Machine-learning estimates, not calculations

Cu2HgSiTe4 (001)/SnF4 (001) interface
functional: ML-estimated r2SCAN+rVV10
work of separation per unit area: 0.22 J/m^2

VIr3 (111)/LaNi2 (111) interface
functional: ML-estimated r2SCAN+rVV10
work of separation per unit area: 3.65 J/m^2

Mo3B2 (100)/LaMg2 (111) interface
functional: ML-estimated r2SCAN+rVV10
work of separation per unit area: 3.09 J/m^2

P63/mcm Hf5Ge3(10-10) on Im-3m Nb(110)
functional: ML-estimated r2SCAN+rVV10
work of separation per unit area: 4.47 J/m^2

Zr5Si3 (0001)/Nb (111) interface
functional: ML-estimated r2SCAN+rVV10
work of separation per unit area: 4.47 J/m^2

Ru (10-11)/RuGe (100) interface
functional: ML-estimated r2SCAN+rVV10
remark: this method failed a lab check: work of separation
work of separation per unit area: 4.35 J/m^2

Ag3Sn (100)/TiAlN2 (001) [rock salt (100)] interface
functional: ML-estimated r2SCAN+rVV10
work of separation per unit area: 1.65 J/m^2

TmAu (111)/Nb3Au (111) interface
functional: ML-estimated r2SCAN+rVV10
work of separation per unit area: 3.18 J/m^2

La2Hf2O7 (110)/Gd2Sn2O7 (110) interface
functional: ML-estimated r2SCAN+rVV10
work of separation per unit area: 2.45 J/m^2

Fm-3m PbS(110) on I-42m Cu2CdGeTe4(001)
functional: ML-estimated r2SCAN+rVV10
work of separation per unit area: 0.63 J/m^2

Cmcm YGe3(010) on P-4m2 InGaP2(001) [zincblende (100)]
functional: ML-estimated r2SCAN+rVV10
remark: this method failed a lab check: work of separation
work of separation per unit area: 2.23 J/m^2

TiSi (001)/MoP2 (021) interface
functional: ML-estimated r2SCAN+rVV10
work of separation per unit area: 2.45 J/m^2